Rough figures, taken from calculations and perturbed at random

* CuAu-I ordered InGaAs2 (P-4m2), In monovacancy immediately neighbouring the Te_As substitutional defect, an ordered alloy: approximate HSE06 (remark: v_In can rearrange into a lower defect) binding energy of the complex formed via Te_As(+1) + v_In(-2) + e⁻ → Te_As–v_In(-2) 1.37 eV
* 4H-SiC, O in place of one C atom paired with a Sc_Si substitution: approximate HSE06 neutral complex dissociation energy 4 eV